Learned estimates of DFT results for real and hypothetical materials (not calculations):

According to ML-r²SCAN+rVV10 with HSE06 band edges, ZrSi(111)/RuSe2(100) (remark: this method failed a lab check) has a Schottky barrier height for electrons of -0.1 eV.

At the ML-r²SCAN+rVV10 with HSE06 band edges level, YB4(100)/In2S3(001) (remark: this method failed a lab check) shows a Schottky barrier height for electrons of 0.0 eV.

At the ML-r²SCAN+rVV10 with HSE06 band edges level, TaN(10-11) [P-62m]/Mg3P2O8(011) (remark: this method failed a lab check) shows a Schottky barrier height for electrons of 2.5 eV.

At the ML-r²SCAN+rVV10 with HSE06 band edges level, ScB2(10-11)/InGaN2(010) [wurtzite (10-10)] (remark: this method failed a lab check) shows a Schottky barrier height for electrons of -0.2 eV.